Calculated results with some random noise added

polar orthorhombic hafnium oxide, Ti hopping between interstitial positions, q = +2, unpaired electrons: 2
functional: approximate r2SCAN meta-GGA
remark: r2SCAN's barrier changed by +0.40 eV from the smaller supercell to the larger, so it may not be converged in the cell's size; If the spin changes on the way, to 0 unpaired electrons, the barrier in r2SCAN could be as low as 2.57 eV
[0 0 1] migration barrier: 2.82 eV